ML-HSE06 with spin-orbit coupling where it matters, over all directions gives MnRhO4 [I41md] a CBM effective mass of 1.7 m0.
ML-r2SCAN predicts that V$_{3}$Se$_{4}$ [#12] has an average linear thermal expansion coefficient at 300 K of 12 ppm/°C.
ML-r2SCAN with HSE06 band edges gives Ge vacancy in TiPtGe [F-43m] (remark: further charges may be stable) a (-/0) charge transition level above the VBM of 0.7 eV.
ML-r2SCAN predicts that amorphous Zr68Ni30Hf2 oxide (remark: a learned potential made the glass) has an ε$_{s}$ of 22.
ML-r2SCAN+rVV10 predicts that the HfSiS/monolayer antimonene contact has a W$_{ad}$ (unrelaxed) of 0.3 J/m².
ML-r2SCAN+rVV10 with HSE06 band edges gives cubic CdF$_{2}$ (111) covered by tetragonal SrGa$_{4}$ (112) (remark: this method failed a lab check) an electron Schottky barrier of 0.1 eV.
ML-r2SCAN predicts that the (102) surface plane of Li$_{2}$PtIn$_{8}$ [#123] has a work function φ of 3.9 eV.
ML-r2SCAN+rVV10 predicts that tetragonal SnF$_{4}$ (001) with a rhombohedral Ti$_{5}$Al$_{2}$C$_{3}$ (0001) overlayer (remark: this method failed a lab check) has an interfacial work of separation of 4.5 J/m².